# Learned estimates of DFT results for possibly hypothetical materials (not calculations)

ML-r2SCAN and r2SCAN+rVV10 predicts that GaLaP4Se8 (No. 2) has a high-frequency dielectric constant of 7.4.